Compound  Space group  Method  Rms Fermi velocity [×10⁵ m/s]
Mg3IrCa2  No. 194  ML-r²SCAN  4.41
Zr19SiPd3N13  Cm  ML-r²SCAN  3.16
Sn2Ag16TiCa3  No. 166  ML-r²SCAN  4.80
Nb5V3SiPt3  No. 71  ML-r²SCAN  2.03